ML estimates for known or invented materials (not first-principles results):

compound & space group & system & method & remark & result \\
\hline
Au$_{2}$ZnAl$_{6}$Hf$_{9}$Y$_{9}$ & I4/mmm, No. 139 & - & ML-DFT (r2SCAN) & - & enthalpy of formation -0.4 eV atom⁻¹ \\
CsLuW2O8 & P2/c & - & ML-r2SCAN+U & - & enthalpy of formation -2.7 eV atom⁻¹ \\
Mo(110) bonded to TaN(10−11) (ε-TaN type) & - & - & ML-r2SCAN+rVV10 & this method failed a lab check & work of separation (WoS) 4.1 J/m2 \\
TiCa$_{2}$O$_{4}$ & Pbam, No. 55 & Ga-for-Ti substitution (GaTi) & ML-r2SCAN with HSE06 band edges & further charges may be stable & trap level E$_{t}$ − E$_{v}$ (0/−) 0.9 eV \\
PbIrCuSr$_{3}$O$_{8}$ & P-1, No. 2 & - & ML-DFT (r2SCAN) & - & hole effective mass 2.2 m_0 \\
Ga$_{3}$AgPt$_{4}$Sr$_{2}$ & P-4m2, No. 115 & - & ML-DFT (r2SCAN) & - & shear modulus 26 GPa \\
a-Hf$_{0.62}$Sc$_{0.14}$Al$_{0.14}$Si$_{0.1}$O$_{1.86}$ & - & - & ML-r2SCAN+rVV10 & a learned potential made the glass & formation energy per atom -3.6 eV atom⁻¹ \\
a-Ga$_{0.58}$Se$_{0.26}$Sb$_{0.09}$Ge$_{0.07}$ & - & - & ML-r2SCAN+D3 & a learned potential made the glass & formation energy per atom -0.3 eV atom⁻¹ \\
Mg$_{9}$Sr$_{3}$N$_{8}$(40-41) surface & R-3, No. 148 & - & ML-r2SCAN+U & - & ionisation energy 2.9 eV \\
Sn$_{9}$Ni$_{3}$FeV$_{3}$(221) surface & Pm-3m, No. 221 & - & ML-DFT (r2SCAN) & - & workfunction 4.3 eV \\
single-layer phosphorene/ZrTe$_{2}$ & - & - & ML-r2SCAN+rVV10 with HSE06 band edges & this method failed a lab check & φ$_{Bn}$ 1.1 eV \\
GaRhRuTa & F-43m, No. 216 & - & ML-DFT (r2SCAN) & - & predicted energy gap 0.0 eV \\